Predictions of a model fitted to DFT for possibly hypothetical materials (not calculations).

compound, symmetry, functional, interband part of Im ε(ω) at a photon energy of 1 eV
Sr3Pd4Mo4, Immm, ML-DFT-r2SCAN, 28.0
Cu2AgSb2Te8, Cm, ML-r2SCAN+rVV10, 28.6
Ta5Al3In2, Cmmm, ML-DFT-r2SCAN, 36.8
CuPtGa4, P4/mmm, ML-DFT-r2SCAN, 31.4
FeCo3Ni3Ir3Rh2, P2, ML-DFT-r2SCAN, 63
PdZn2Al6, Immm, ML-DFT-r2SCAN, 14.0
La2Pt3Ga2, Cmcm, ML-DFT-r2SCAN, 34.7
Ba2ZnPtO6, Fm-3m, ML-DFT-r2SCAN, 6.1
PaReCo, Imma, ML-DFT-r2SCAN, 56
Sc3PdBi4, Cmmm, ML-DFT-r2SCAN, 30.4
MgIr2Al2, P4/mbm, ML-DFT-r2SCAN, 21.9
ScHfCS, P-3m1, ML-DFT-r2SCAN, 11.0
Ti5Ta2Nb4, C2/m, ML-DFT-r2SCAN, 46.4
Y24Ag3Ir8Pt, Cmmm, ML-DFT-r2SCAN, 32.6
ordered Mg0.5Zn1.5Lu, P4/mmm, ML-DFT-r2SCAN, 28.3
La6TeSe2S3, C2/m, ML-DFT-r2SCAN, 18.2
Te4Ta2NbMo2, P-1, ML-DFT-r2SCAN, 14.0
Ti3Pd2Zn3, P-62m, ML-DFT-r2SCAN, 45.5
LaNi2Ga9, P6/mmm, ML-DFT-r2SCAN, 57
La2Pt3Ge2, Cmcm, ML-DFT-r2SCAN, 25.7
RhVAuIn, F-43m, ML-DFT-r2SCAN, 33.1
YAu2SnGe, I-4m2, ML-DFT-r2SCAN, 42.7
ScHfPSe, R3m, ML-DFT-r2SCAN, 33.9
ScNi5Ge, P4/mmm, ML-DFT-r2SCAN, 34.3
LaZr2Cr, P4mm, ML-DFT-r2SCAN, 48.1
Y5In25Cu6Pd4, Iba2, ML-DFT-r2SCAN, 51.1
Sm2ZnBi3, P-4m2, ML-DFT-r2SCAN, 19.6
LaAu2In, Fm-3m, ML-DFT-r2SCAN, 46.9
Ba4In5, P63/mmc, ML-DFT-r2SCAN, 30.7
MgYSn2, P4/mmm, ML-DFT-r2SCAN, 29.2
MnRhPtZn, F-43m, ML-DFT-r2SCAN, 36.1
Sc2Nb4Ir9Rh9, I2_12_12_1, ML-DFT-r2SCAN, 51.6